Estimated by a model fitted to DFT

- L12 CuAu₃(100) on top of rock-salt LaBi(100): surrogate r2SCAN+rVV10 work of interfacial separation 1.8 J/m²
- rock-salt PaAs(100) on top of orthorhombic CoB(210): surrogate r2SCAN+rVV10 work of interfacial separation 2.7 J/m²